A fitted model's guesses for possibly hypothetical materials:

When Fe₄CoAlSi₄ (space group R3m, No. 160) is calculated with ML-r2SCAN, the reflectance (650 nm) is 46.4 %.